Surrogate-model predictions

We ran estimated r2SCAN+rVV10 on Cmcm SrSn(001)/P6/mmm YCo5(11-21) and found that its work of separation W_sep is 2.2 J/m2.
We ran estimated r2SCAN+rVV10 on Pm-3m TmIn3(111) on P63mc GaN(0001)B (remark: this method failed a lab check: work of separation) and found that its work of separation W_sep is 3.1 J/m2.
We ran estimated r2SCAN+rVV10 on I4/mcm Hf2Si(001) on Pm-3m Mg3NF3(100) (remark: this method failed a lab check: work of separation) and found that its work of separation W_sep is 1.9 J/m2.
When I41md NbP(001) on Pnma PbCl2(100) is calculated with estimated r2SCAN+rVV10 (remark: this method failed a lab check: work of separation), the work of separation W_sep is 1.8 J/m2.
When Pnna GeAsSe(001)/R-3m BaSiF6(10-10) is calculated with estimated r2SCAN+rVV10, the work of separation W_sep is 0.2 J/m2.
When Fm-3m Pt(110)/Pm-3n Nb3Ge(100) is calculated with estimated r2SCAN+rVV10, the work of separation W_sep is 6 J/m2.
When I4/mmm Ca4P2O(001)/R-3 ScCl3(0001) is calculated with estimated r2SCAN+rVV10, the work of separation W_sep is 0.2 J/m2.
When Ni(001) deposited on WSi2(101) is calculated with estimated r2SCAN+rVV10 (remark: this method has passed no lab check, and failed one on pairs that react), the work of separation W_sep is 4.4 J/m2.
We ran estimated r2SCAN+rVV10 on Fm-3m Yb(111) on I4/mcm W5Si3(110) and found that its work of separation W_sep is 2.7 J/m2.
When Fm-3m TiN(100) on Pm-3n Cr3Si(100) is calculated with estimated r2SCAN+rVV10, the work of separation W_sep is 2.6 J/m2.
When R-3m HgIn(01-12) on P21/c MoO2(010) is calculated with estimated r2SCAN+rVV10, the work of separation W_sep is 0.9 J/m2.
When F-43m ScPtSb(110)/R-3c Cr2O3(01-12) is calculated with estimated r2SCAN+rVV10, the work of separation W_sep is 1.6 J/m2.
We ran estimated r2SCAN+rVV10 on I4/mcm Ta2B(001)/Fm-3m PbS(110) (remark: this method failed a lab check: work of separation) and found that its work of separation W_sep is 2.5 J/m2.
We ran estimated r2SCAN+rVV10 on Pm-3m LaPd3(100)/P4132 Mo3Al2C(100) and found that its work of separation W_sep is 4.2 J/m2.
We ran estimated r2SCAN+rVV10 on Fm-3m AcH2(111)/Pm-3m LaAlO3(110) (remark: this method failed a lab check: work of separation) and found that its work of separation W_sep is 1.2 J/m2.
We ran estimated r2SCAN+rVV10 on P42/mnm RuO2(110)/P6/mmm NbB2(0001) and found that its work of separation W_sep is 4.8 J/m2.